1. V3S4 (trivanadium tetrasulfide) (No. 164): ML-r2SCAN+rVV10 volume-normalized absorption cross section of a small nanosphere in water (700–1350 nm) 5.5 μm²/μm³
2. scandium sulfide Sc5S7 (No. 12): ML-r2SCAN+rVV10 volume-normalized absorption cross section of a small nanosphere in water (700–1350 nm) 6.8 μm²/μm³
3. BaMnGa3 (I-4m2): ML-r2SCAN volume-normalized absorption cross section of a small nanosphere in water (700–1350 nm) 4.6 μm²/μm³
4. Pd2Au3Ag2 intermetallic (No. 2): ML-r2SCAN volume-normalized absorption cross section of a small nanosphere in water (700–1350 nm) 5.7 μm²/μm³
5. Fe4W3Pd intermetallic (No. 47): ML-r2SCAN volume-normalized absorption cross section of a small nanosphere in water (700–1350 nm) 3.4 μm²/μm³
6. Sc6As2PSe3 (C2/m): ML-r2SCAN volume-normalized absorption cross section of a small nanosphere in water (700–1350 nm) 17 μm²/μm³
7. CrCu2Zn (P4/mmm): ML-r2SCAN volume-normalized absorption cross section of a small nanosphere in water (700–1350 nm) 4.5 μm²/μm³
8. Mn2Cu9Ga (P4/mmm): ML-r2SCAN volume-normalized absorption cross section of a small nanosphere in water (700–1350 nm) 3.6 μm²/μm³
9. yttrium zirconium platinum silicide Y2ZrPt3Si4 (No. 115): ML-r2SCAN volume-normalized absorption cross section of a small nanosphere in water (700–1350 nm) 5.6 μm²/μm³
10. Co5Pd3 intermetallic (No. 119): ML-r2SCAN volume-normalized absorption cross section of a small nanosphere in water (700–1350 nm) 3.4 μm²/μm³
11. aluminum titanium nitride AlTi3N5 (No. 141): ML-r2SCAN volume-normalized absorption cross section of a small nanosphere in water (700–1350 nm) 3.6 μm²/μm³
12. calcium bismuth sulfide CaBi6S4 (No. 166): ML-r2SCAN volume-normalized absorption cross section of a small nanosphere in water (700–1350 nm) 4.4 μm²/μm³
13. Sr2Ag7In (P-4m2): ML-r2SCAN volume-normalized absorption cross section of a small nanosphere in water (700–1350 nm) 3.4 μm²/μm³
14. CaMg2Cu4 (I4/mmm): ML-r2SCAN volume-normalized absorption cross section of a small nanosphere in water (700–1350 nm) 2.9 μm²/μm³
15. YSiCu (No. 187): ML-r2SCAN volume-normalized absorption cross section of a small nanosphere in water (700–1350 nm) 5.5 μm²/μm³
16. Pt5SbSe3 (Pc): ML-r2SCAN volume-normalized absorption cross section of a small nanosphere in water (700–1350 nm) 4.7 μm²/μm³
17. TiZr5 (Cmmm): ML-r2SCAN volume-normalized absorption cross section of a small nanosphere in water (700–1350 nm) 4.3 μm²/μm³
18. Al5Ru3 intermetallic (No. 123): ML-r2SCAN volume-normalized absorption cross section of a small nanosphere in water (700–1350 nm) 6.0 μm²/μm³
19. Ni2Cu2GaMg2Pu3 (No. 74): ML-r2SCAN volume-normalized absorption cross section of a small nanosphere in water (700–1350 nm) 4.5 μm²/μm³
20. Ru2TeO6 (No. 136): ML-r2SCAN volume-normalized absorption cross section of a small nanosphere in water (700–1350 nm) 10 μm²/μm³
21. Ca2Cu2Zn3 intermetallic (No. 12): ML-r2SCAN volume-normalized absorption cross section of a small nanosphere in water (700–1350 nm) 3.8 μm²/μm³
22. Ti3ZnCd4Cu8 (P4/mmm): ML-r2SCAN volume-normalized absorption cross section of a small nanosphere in water (700–1350 nm) 6.2 μm²/μm³
23. LaMg4Ga2 intermetallic (No. 136): ML-r2SCAN volume-normalized absorption cross section of a small nanosphere in water (700–1350 nm) 4.3 μm²/μm³
24. scandium rhodium arsenide Sc3Rh4As4 (No. 71): ML-r2SCAN volume-normalized absorption cross section of a small nanosphere in water (700–1350 nm) 4.7 μm²/μm³